These calculated values have been blurred a little, so none is exact

Q: What does approximate DFT-HSE06 give for Sn on Hf's site next to Y on Hf's site in monoclinic HfO2 (P21/c)?
A: The binding energy (positive if they attract) (Sn_Hf(-2) + Y_Hf(-1) → Sn_Hf–Y_Hf(-3)) is -0.23 eV.